Machine-learning estimates, not calculations

The P_O-K_i associate in disilicon dinitride oxide in Cmc2_1, orthorhombic was studied in ML-predicted DFT-HSE06, where its complex binding energy (> 0 is attractive) for (P_O–K_i)[0] from P_O[1−] + K_i[1+] equals 1.23 eV.
Within ML-DFT-HSE06, the Al_Hf-Fe_Hf associate in monoclinic hafnia in P2_1/c, monoclinic is found to have a complex binding energy (> 0 is attractive) for neutral pair from neutral constituents of 0.67 eV.